largely disordered Be<sub>3</sub>Mo on top of a-Al<sub>2</sub>O<sub>3</sub> was studied in ML-DFT (r2SCAN) (remark: a learned potential made the glass; this method failed a lab check), where its effective work function equals 3.99 eV. Within ML-G0W0 with spin-orbit coupling, Li4LaGaO6 in P2/c is found to have an estimated band gap of 5.64 eV. Within an ML model of the study of a defect (r2SCAN, against HSE06's band edges), Ta on Cu's site in Cu2ZnGeS4 in I-42m (remark: further charges may be stable) is found to have a defect's formation energy in mid-gap, under the growth that favours it of 4.00 eV. tetragonal InGaP<sub>2</sub>(001) [zincblende (100)] deposited on cubic SrZrO<sub>3</sub>(100) was studied in ML-r2SCAN+rVV10 with HSE06 band edges, where its valence offset (film less substrate) equals 1.82 eV. Within ML-r2SCAN+rVV10 with HSE06 band edges, I4/mmm TiAl3(101) on Pbcn Rh2O3(001) (remark: this method failed a lab check) is found to have an electron barrier of 0.89 eV. Cr<sub>3</sub>SnO in Pm-3m was studied in ML-r2SCAN+rVV10, where its estimated band gap equals 0.00 eV. Within ML-DFT (r2SCAN), a neutral lanthanum-site vacancy in La<sub>5</sub>Sn<sub>2</sub>N<sub>6</sub> in C2/m (μ_La at the La-rich limit) is found to have a defect formation energy of 5.43 eV. Within ML-r2SCAN+rVV10, C<sub>8</sub>H<sub>4</sub>Br<sub>3</sub>N in P2<sub>1</sub>/c is found to have a mean electron mass of 4.7 m_e. A lithium interstitial defect in In<sub>2</sub>BiP in I-42d was studied in an ML model of the study of a defect (r2SCAN+rVV10, against HSE06's band edges) (remark: further charges may be stable), where its defect's formation energy in mid-gap, under the growth that favours it equals 0.09 eV. Within ML-r2SCAN with HSE06's shift, amorphous Hf56Si23Ta21 oxide (remark: a learned potential made the glass; this method failed a lab check) is found to have an estimated Tauc gap of 5.13 eV. Within ML-DFT (r2SCAN), Sr<sub>3</sub>U<sub>3</sub>Be<sub>9</sub>Fe<sub>3</sub>Ge<sub>5</sub> in P-6m2 is found to have a plasma frequency of 1.83 eV. Within ML-r2SCAN+rVV10 with HSE06 band edges, Pb(111) on Li2SiO3(100) (lithium metasilicate structure) is found to have an electron barrier of 3.55 eV. A neutral Si vacancy in SrYSc2Si2S2 in Pmmn (Si-rich) was studied in ML-DFT (r2SCAN), where its defect formation energy equals 2.02 eV. Within ML-DFT (r2SCAN), FeSb on top of a-ZrO<sub>2</sub> (remark: a learned potential made the glass; this method failed a lab check) is found to have an effective work function of 4.62 eV. Within ML-r2SCAN+U, a (10-10) slab of calcite-type CoCO<sub>3</sub> (from the bulk band edges) is found to have an ionization energy of 7.07 eV. Within ML-HSE06 + SOC, Si0.0625Ge0.9375/In0.25Al0.75P on Si0.25Ge0.75(110) (remark: this method failed a lab check) is found to have a hole barrier from the first layer into the second of 1.50 eV.